A fitted model's guesses for known or invented materials:

Compound  Space group  Theory  Work function [eV]
Hf3 Mo1 P3 V1(10-11)  P63/mcm  ML-r²SCAN  3.72